Rough figures, taken from calculations and perturbed at random

{"compound": "Si", "system": "Fe–B defect pair (Fe_i–B_Si)", "method": "approximate HSE06", "transition level above valence band (+1/0) [eV]": 0.27}